Estimates for ideal, clean interfaces

Fe(110) (Im-3m)/ZnCN2(110) (I-42d); estimated r2SCAN+rVV10 (remark: this method failed a lab check: work of separation); interfacial work of separation: 1.2 J/m2
K(110) (Im-3m)/NdGa2(0001) (P6/mmm); estimated r2SCAN+rVV10; interfacial work of separation: 1.04 J/m2
ErMg(111) (Pm-3m)/Li2Te(111) (Fm-3m); estimated r2SCAN+rVV10 (remark: this method failed a lab check: work of separation); interfacial work of separation: 0.93 J/m2
I4/mcm Mo2B(001) on Fm-3m CaF2(110); estimated r2SCAN+rVV10 (remark: this method failed a lab check: work of separation); interfacial work of separation: 0.77 J/m2
LiPd(10-10) (P-6m2)/SrCN2(11-20) (R-3m); estimated r2SCAN+rVV10 (remark: this method failed a lab check: work of separation); interfacial work of separation: 1.07 J/m2
W(111) (Im-3m)/Sc2O2S(0001) (P63/mmc); estimated r2SCAN+rVV10 (remark: this method failed a lab check: work of separation); interfacial work of separation: 1.47 J/m2
C2/m Ta2Te3(20-1) on Pm-3m MgPd(110); estimated r2SCAN+rVV10; interfacial work of separation: 1.02 J/m2
Y2Si2O7(110)/CoAl(110) interface; estimated r2SCAN+rVV10 (remark: this method failed a lab check: a work of adhesion's change between two substrates); interfacial work of separation: 1.03 J/m2
Tl2O(0001) (R-3m)/K3Bi(10-10) (P63/mmc); estimated r2SCAN+rVV10; interfacial work of separation: 0.33 J/m2
LaCuO3(01-12) (R-3c)/InPO4(011) (Cmcm); estimated r2SCAN+rVV10 (remark: this method failed a lab check: work of separation); interfacial work of separation: 1.79 J/m2
Ti3AlC2(0001) (P63/mmc)/NdSe(100) (Fm-3m); estimated r2SCAN+rVV10; interfacial work of separation: 2.09 J/m2
PrSF(001) (P4/nmm)/NaYS2(10-14) (R-3m); estimated r2SCAN+rVV10; interfacial work of separation: 1.09 J/m2
Si-terminated RuSi(111)/Co(0001) interface; estimated r2SCAN+rVV10 (remark: this method has passed no lab check, and failed one on pairs that react); interfacial work of separation: 3.77 J/m2
Bi(01-15) (R-3m)/InSe(0001) (R3m); estimated r2SCAN+rVV10 (remark: this method failed a lab check: work of separation); interfacial work of separation: 0.22 J/m2
Cu2CdSnS4(103) (I-42m)/BaO2(110) (I4/mmm); estimated r2SCAN+rVV10; interfacial work of separation: 0.71 J/m2
Zr2Ni(110) (I4/mcm)/KF(100) (Fm-3m); estimated r2SCAN+rVV10 (remark: this method failed a lab check: work of separation); interfacial work of separation: 0.86 J/m2
CuAl2(110) (I4/mcm)/Ni3Ge(100) (Pm-3m); estimated r2SCAN+rVV10; interfacial work of separation: 4.97 J/m2
NiB(110) (Cmcm)/Pt(100) (Fm-3m); estimated r2SCAN+rVV10; interfacial work of separation: 4.01 J/m2
P6/mmm BaAg5(10-10) on Pnma Ni2Ge(100); estimated r2SCAN+rVV10; interfacial work of separation: 1.86 J/m2
NbC(100) (Fm-3m)/Ti4O5(101) (I4/m); estimated r2SCAN+rVV10; interfacial work of separation: 3.23 J/m2
LiGa(100) (Fd-3m)/Cs(110) (Im-3m); estimated r2SCAN+rVV10; interfacial work of separation: 0.6 J/m2
Sc2C(01-11) (P-3m1)/SiC2N4(110) (Pn-3m); estimated r2SCAN+rVV10 (remark: this method failed a lab check: work of separation); interfacial work of separation: 1.18 J/m2
Pnma PdGe(101) on Fd-3m ZnCr2O4(110); estimated r2SCAN+rVV10 (remark: this method failed a lab check: work of separation); interfacial work of separation: 1.57 J/m2
HoTe(100) (Fm-3m)/PdSb2(100) (Pa-3); estimated r2SCAN+rVV10; interfacial work of separation: 1.13 J/m2
Pt3Sn(111) on OsO2(101) (rutile structure); estimated r2SCAN+rVV10 (remark: this method has passed no lab check, and failed one on pairs that react); interfacial work of separation: 1.93 J/m2
Fm-3m LaH2(110) on Cmcm NiB(110); estimated r2SCAN+rVV10; interfacial work of separation: 2.76 J/m2
Pm-3m YbIn(111) on Pn-3m Ag2O(110); estimated r2SCAN+rVV10 (remark: this method failed a lab check: work of separation); interfacial work of separation: 3.38 J/m2
LuIr2(110) (Fd-3m)/Ti3B4(001) (Immm); estimated r2SCAN+rVV10; interfacial work of separation: 4.61 J/m2
Cu3Au(111) on W-ended WC(0001) (tungsten carbide structure); estimated r2SCAN+rVV10 (remark: this method has passed no lab check, and failed one on pairs that react); interfacial work of separation: 3.96 J/m2
Pd2Si(11-21) (P-62m)/RbLaS2(0001) (R-3m); estimated r2SCAN+rVV10 (remark: this method failed a lab check: work of separation); interfacial work of separation: 0.35 J/m2
Al-terminated Ti3AlC2(0001)/Pb(111) interface; estimated r2SCAN+rVV10 (remark: this method has passed no lab check, and failed one on pairs that react); interfacial work of separation: 1.32 J/m2
TaC(100) (Fm-3m)/Ru2Si(010) (Pnma); estimated r2SCAN+rVV10; interfacial work of separation: 3.03 J/m2